Crystal & Symmetry & Case & Theory & Remark & Result \\
\hline
amorphous SiO2/HfO2 gate stack with 3.6×10¹⁴ cations/cm² in its 50% Dy–50% Zr oxide dipole layer & - & - & ML-DFT (r2SCAN) & a learned potential made the glass; this method failed a lab check; the HfO2 is largely crystalline & Vth shift -0.233 V \\
Pd13Al2Mn2Cs2S10 & P3m1 & - & ML-hybrid DFT (HSE06) & - & predicted band gap 0.07 eV \\
WB2O6 & Pmn2_1 & - & ML-hybrid DFT (HSE06) & - & predicted band gap 4.19 eV \\
a-Al-Si-Y-O (cation ratio Al:Si:Y = 35:34:31) & - & - & ML-DFT (r2SCAN) & a learned potential made the glass & E_form -3.28 eV per atom \\
Zn4TeS3 & R3m & Mn at the Zn position, optimal growth conditions for forming the defect & ML-r2SCAN+rVV10 with HSE06 band edges & further charges may be stable & E_form (EF at midgap) -0.16 eV \\
ScCoTe3 & P6_3/mmc & - & ML-r2SCAN+rVV10 & - & predicted band gap 0.00 eV \\
CrAg3O6 & Cmc2_1 & (131)-oriented surface & ML-DFT (r2SCAN) & - & E_vac − EF 6.35 eV \\
Cs2TlGaO4 & I-4 & - & ML-DFT (r2SCAN) & - & ΔHf -1.52 eV per atom \\